Machine-learning estimates, not calculations

Calculations on Cl on As's site next to interstitial Li in zinc-blende GaAs (space group F-43m) with ML-predicted HSE06 hybrid DFT (remark: shallow levels aren't counted) yield a transition level above valence band (+3/+1) of 0.56 eV.

Calculations on a Ni–Si defect pair ($\mathrm{Ni_{Hf}}$–$\mathrm{Si_{Hf}}$) in monoclinic HfO$_{2}$ with ML-estimated HSE06 hybrid DFT (remark: shallow levels aren't counted) yield a transition level above valence band (-3/-4) of 5.37 eV.

With ML-HSE06 hybrid DFT, we obtain for an aluminum divacancy ($\mathrm{Va_{Al}}$–$\mathrm{Va_{Al}}$) in wurtzite AlN (remark: shallow levels aren't counted) a transition level above valence band (-4/-5) of 3.67 eV.

Calculations on As on N's site next to La on Ga's site in wurtzite GaN (space group P63mc) with ML-estimated HSE06 hybrid DFT (remark: shallow levels aren't counted) yield a transition level above valence band (+2/+1) of 0.47 eV.

Calculations on a Be–Br defect pair ($\mathrm{Be_{Si}}$–$\mathrm{Br_{O}}$) in hafnon (HfSiO$_{4}$) with ML-HSE06 hybrid DFT (remark: shallow levels aren't counted) yield a transition level above valence band (+1/0) of 1.43 eV.

Calculations on a W–vacancy defect pair ($\mathrm{W_{Hf}}$–$\mathrm{Va_{Hf}}$) in ZrHfO$_{4}$ (space group Pc) (long-range-ordered alloy) with ML-HSE06 hybrid DFT (remark: shallow levels aren't counted) yield a transition level above valence band (+2/+1) of 1.04 eV.

Calculations on W on Ga's site next to a vacancy of Ga in zinc-blende GaP (space group F-43m) with ML-predicted HSE06 hybrid DFT (remark: shallow levels aren't counted) yield a transition level above valence band (0/-1) of 0.55 eV.

With ML-HSE06 hybrid DFT, we obtain for a Cl–S defect pair ($\mathrm{Cl_{O}}$–$\mathrm{S_{O}}$) in α-Al$_{2}$O$_{3}$ (space group R$\bar{3}$c) (remark: shallow levels aren't counted) a transition level above valence band (+1/-1) of 7.65 eV.

Calculations on a C–vacancy defect pair ($\mathrm{C_{In}}$–$\mathrm{Va_{In}}$) in bixbyite In$_{2}$O$_{3}$ with ML-estimated HSE06 hybrid DFT (remark: shallow levels aren't counted) yield a transition level above valence band (+3/+2) of 0.37 eV.

With estimated HSE06 hybrid DFT, we obtain for Re on Zr's site next to Ta on Zr's site in monoclinic ZrO2 (space group P21/c) (remark: shallow levels aren't counted) a transition level above valence band (+3/+2) of 2.61 eV.

With surrogate HSE06 hybrid DFT, we obtain for As on In's site next to Zn on In's site in zinc-blende InP (space group F-43m) (remark: shallow levels aren't counted) a transition level above valence band (+1/0) of 0.89 eV.

With ML-HSE06 hybrid DFT, we obtain for a Ge–Ta defect pair ($\mathrm{Ge_{Al}}$–$\mathrm{Ta_{Al}}$) in rhombohedral AlLaO$_{3}$ (space group R$\bar{3}$c) (remark: shallow levels aren't counted) a transition level above valence band (+1/0) of 4.89 eV.